Surrogate-model predictions

beta-gallium oxide, substitutional C on the O site adjacent to an interstitial Co atom / estimated hybrid DFT (HSE06) / binding energy (positive if they attract) (C_O(-1) + Co_i(+1) → C_O–Co_i(0)): 1.27 eV
4H-silicon carbide (P6₃mc), substitutional Cl on the Si site adjacent to an interstitial H atom / surrogate hybrid DFT (HSE06) (remark: shallow levels aren't counted) / transition level above valence band (-1/-2): 2.98 eV